Machine-learning estimates, not calculations

Calculations on a cubic HfW2 (110)/hexagonal CrSi2 (10-10) junction with ML-predicted r2SCAN+rVV10 (remark: this method failed a lab check: work of separation) yield a work of separation of 5.7 J/m².
Calculations on an orthorhombic Y3Ge5 (001)/hexagonal Ti3SiC2 (0001) junction with ML-predicted r2SCAN+rVV10 yield a work of separation of 3.43 J/m².
Calculations on a cubic Li2O (111)/tetragonal Rb2HgO2 (001) junction with ML-predicted r2SCAN+rVV10 yield a work of separation of 0.29 J/m².
With ML-predicted r2SCAN+rVV10, we obtain for P213 RhSi(110) on Cmcm AgCuS(010) (remark: this method failed a lab check: work of separation) a work of separation of 1.63 J/m².
Calculations on a cubic V3Ge (111)/cubic CoSi2 (111) junction with ML-predicted r2SCAN+rVV10 yield a work of separation of 4.92 J/m².
Calculations on a cubic ScNiBi (110)/cubic GaP (110) junction with ML-predicted r2SCAN+rVV10 yield a work of separation of 1.42 J/m².
Calculations on a monoclinic ScAl3N4 (010) [wurtzite (11-20)]/rhombohedral Bi2GeTe4 (0001) junction with ML-predicted r2SCAN+rVV10 yield a work of separation of 0.44 J/m².
With ML-predicted r2SCAN+rVV10, we obtain for P4/mmm BaNb4O6(100) on Fm-3m Co2MnGe(100) a work of separation of 3.97 J/m².
Calculations on an orthorhombic Cr3C2 (100)/tetragonal MnIr (101) junction with ML-predicted r2SCAN+rVV10 yield a work of separation of 4.44 J/m².
With ML-predicted r2SCAN+rVV10, we obtain for CuAu (101) on NiGe (011) (remark: this method has passed no lab check, and failed one on pairs that react) a work of separation of 2.05 J/m².
Calculations on Pm-3m KTaO3(110) on Pnnm RuSb2(110) with ML-predicted r2SCAN+rVV10 yield a work of separation of 0.63 J/m².
With ML-predicted r2SCAN+rVV10, we obtain for a cubic Li (100)/monoclinic Ta2Te3 (20-1) junction a work of separation of 1.38 J/m².
With ML-predicted r2SCAN+rVV10, we obtain for a cubic YB6 (110)/cubic TlBr (110) junction (remark: this method failed a lab check: work of separation) a work of separation of 1.14 J/m².
Calculations on an orthorhombic WP2 (010)/tetragonal CsAgO (100) junction with ML-predicted r2SCAN+rVV10 (remark: this method failed a lab check: work of separation) yield a work of separation of 1.03 J/m².
Calculations on a tetragonal Pd4S (001)/tetragonal AlGaAs2 (001) [zincblende (100)] junction with ML-predicted r2SCAN+rVV10 (remark: this method failed a lab check: work of separation) yield a work of separation of 2.44 J/m².
Calculations on a tetragonal BaO2 (001)/cubic Ca4Al6O13 (100) junction with ML-predicted r2SCAN+rVV10 yield a work of separation of 0.99 J/m².